ML estimates for known or invented materials (not calculations).

Crystal, Symmetry, Method, K_0 [GPa]
Ru3Ti3AsSi2, Cm, ML-r2SCAN+rVV10, 215
Ga2Sc5Sb, I4/mcm, ML-r²SCAN, 77